# Surrogate-model predictions (not calculations)

We ran an ML model of a learned potential on melt-quenched amorphous SiO<sub>2</sub>-Ta<sub>2</sub>O<sub>5</sub>-TiO<sub>2</sub> (17.6 mol% Ta<sub>2</sub>O<sub>5</sub> and 9.4 mol% TiO<sub>2</sub>, balance SiO<sub>2</sub>) and found that its specific mass is 3.68 g/cm3.
When bismuth oxyiodide monolayer in contact with vanadium ditelluride is calculated with ML-r²SCAN+rVV10 with HSE06 band edges (remark: this method failed a lab check), the electron Schottky barrier is 0.05 eV.
When intermetallic SrGa<sub>9</sub>AgAu<sub>3</sub> (space group C2/m, #12) is calculated with ML-r²SCAN, the predicted energy band gap is 0.00 eV.
We ran ML-r²SCAN on amorphous SiO2/HfO2 with an oxide layer of Ti (remark: a learned potential made the glass; this method failed a lab check; the HfO2 is largely crystalline) and found that its Vth change is -0.090 V.
When intermetallic SrZnIn<sub>2</sub>(001) surface (space group Cmcm, #63) is calculated with ML-r²SCAN+rVV10, the E<sub>vac</sub> − E<sub>F</sub> is 3.74 eV.
When Ba4Ni6P3I7 (space group P21) is calculated with ML-HSE06, the predicted energy band gap is 0.84 eV.
We ran ML-r²SCAN on a ScRe<sub>2</sub>/cadmium sulfide (0001) Schottky junction and found that its interfacial energy γ is -0.76 J/m².
When the (001) surface of Sc7Al7GaAg2 (space group Pmma) is calculated with ML-r²SCAN, the surface energy is 1.26 J/m².